## melt-quenched amorphous As28Ge35Se8Te29
ML-r²SCAN+D3 results
remark: a learned potential made the glass
formation energy E_f: 0.1 eV/atom